amorphous Si85B15 at 2.512 g/cm³ by ML-r2SCAN+rVV10 (remark: a learned potential made the glass) → Young's modulus E 134 GPa